Machine-learning estimates, not calculations

{"compound": "wurtzite beryllium monoxide", "space_group": "P63mc", "system": "substitutional gallium impurity at the oxygen site paired with a substitutional strontium impurity at the beryllium site (Ga_O–Sr_Be)", "method": "estimated HSE06", "pair binding energy for Fermi energy at the valence band edge (energy cost of separating the pair) [eV]": 1.48}
{"compound": "diamond cubic Si", "space_group": "Fd-3m", "system": "interstitial Li next to interstitial Mn", "method": "ML-predicted HSE06", "remark": "shallow levels aren't counted", "trap depth Ec − Et (+/0) [eV]": 0.19}
{"compound": "zinc monoxide (ZnO)", "system": "nitrogen interstitial migration, q=-1", "method": "ML-predicted r2SCAN", "migration barrier [eV]": 1.57}
{"compound": "monoclinic gallium sesquioxide", "system": "oxygen vacancy defect paired with the gallium self-interstitial (Vac_O–Ga_i)", "method": "surrogate HSE06", "remark": "shallow levels aren't counted", "trap depth Ec − Et (5+/3+) [eV]": 2.71}
{"compound": "anatase titanium(IV) oxide", "space_group": "I41/amd", "system": "substitutional sulfur impurity at the oxygen site paired with a substitutional zirconium impurity at the titanium site (S_O–Zr_Ti)", "method": "surrogate HSE06", "remark": "shallow levels aren't counted", "trap level Et − Ev (4+/2+) [eV]": 2.03}
{"compound": "2H-tungsten(IV) sulfide", "space_group": "P63/mmc", "system": "substitutional calcium impurity at the tungsten site paired with a substitutional zinc impurity at the tungsten site (Ca_W–Zn_W)", "method": "ML-HSE06", "pair binding energy for (Ca_W–Zn_W) (q = 0) from Ca_W (q = 0) + Zn_W (q = 0) (energy cost of separating the pair) [eV]": 1.41}
{"compound": "α-quartz SiO2", "space_group": "P3221", "system": "Na on Si's site next to interstitial F", "method": "ML-estimated HSE06", "pair binding energy for (Na_Si–F_i) (q = -2) from Na_Si (q = -1) + F_i (q = -1) (energy cost of separating the pair) [eV]": 1.07}
{"compound": "4H-carborundum", "system": "substitutional yttrium impurity at the carbon site paired with an interstitial chlorine atom (Y_C–Cl_i)", "method": "surrogate HSE06", "pair binding energy for Fermi energy at the valence band edge (energy cost of separating the pair) [eV]": 0.18}
{"compound": "wurtzite GaN", "space_group": "P63mc", "system": "F on N's site next to a vacancy of N", "method": "ML-predicted HSE06", "remark": "shallow levels aren't counted", "trap level Et − Ev (3+/+) [eV]": 1.97}
{"compound": "monoclinic hafnium(IV) oxide", "space_group": "P21/c", "system": "hafnium vacancy defect paired with an interstitial nitrogen atom (Vac_Hf–N_i)", "method": "ML-predicted HSE06", "remark": "shallow levels aren't counted", "trap depth Ec − Et (3-/5-) [eV]": 1.44}
{"compound": "α-quartz germanium(IV) oxide", "system": "nitrogen interstitial migration, q=+1", "method": "ML-r2SCAN", "migration barrier [eV]": 1.45}
{"compound": "zircon-type ZrSiO4", "system": "bromine interstitial migration, q=-1", "method": "surrogate r2SCAN", "migration barrier [eV]": 0.2}
{"compound": "C", "space_group": "Fd-3m", "system": "As on C's site next to interstitial N", "method": "ML-HSE06", "remark": "shallow levels aren't counted", "trap level Et − Ev (2+/+) [eV]": 0.45}
{"compound": "indium monophosphide (InP)", "system": "substitutional yttrium impurity at the indium site paired with an interstitial fluorine atom (Y_In–F_i)", "method": "surrogate HSE06", "pair binding energy for (Y_In–F_i) (q = +1) from Y_In (q = 0) + F_i (q = +1) (energy cost of separating the pair) [eV]": 0.37}
{"compound": "aluminium nitride (AlN)", "system": "substitutional beryllium impurity at the aluminum site paired with a substitutional tantalum impurity at the aluminum site (Be_Al–Ta_Al)", "method": "estimated HSE06", "pair binding energy for Fermi energy at the conduction band edge (energy cost of separating the pair) [eV]": -0.02}
{"compound": "monoclinic zirconium(IV) oxide", "space_group": "P21/c", "system": "substitutional gallium impurity at the zirconium site paired with a substitutional manganese impurity at the zirconium site (Ga_Zr–Mn_Zr)", "method": "ML-predicted HSE06", "pair binding energy for neutral pair from neutral constituents (energy cost of separating the pair) [eV]": 0.76}